Estimates, from a fitted model

# ML-estimated bulk modulus B [gigapascals]; ML-estimated Debye temperature [kelvin]; ML-estimated thermal conductivity [W/(m K)]
Be$_{2}$B$_{2}$O$_{5}$ | 147 917 14.4
Y$_{2}$SiB$_{8}$ | 164 776 31.2
NaAsCS | 17.3 198 2.28
GaO$_{4}$ | 61 461 5.6
CaAs$_{12}$Rh$_{4}$ | 123 339 3.29
Hf$_{2}$N$_{3}$ | 241 468 6.3
HfC$_{0.2901}$O$_{0.6769}$ | 243 393 19.5
Ti$_{4.922}$Al$_{0.2718}$Si$_{0.6342}$Ge$_{2.173}$ | 132 473 7.3
TiNSi | 188 773 25.6
Zr$_{2.86}$N$_{3.2}$O$_{0.8}$ | 221 554 6.6
Ti$_{2}$Mn | 129 427 21.1
CrIS | 18.7 219 3.57
Ba$_{2}$Te | 25.1 152 3.60
GeB$_{2}$O$_{5}$ | 80 621 9.3
Fe$_{2}$PdO$_{4}$ | 174 445 7.7
Sc$_{0.98}$Er$_{0.02}$ (P6$_{3}$/mmc, no. 194) | 56 340 14.8